# Predictions of a model fitted to DFT for materials that may not exist (not first-principles results)

Hf-Si-Zn-O-N glass (cation ratio Hf:Si:Zn = 57:23:20, N/(N+O) = 0.1) by ML-r²SCAN+rVV10 (remark: a learned potential made the glass) → E$_{form}$ -3.03 eV atom⁻¹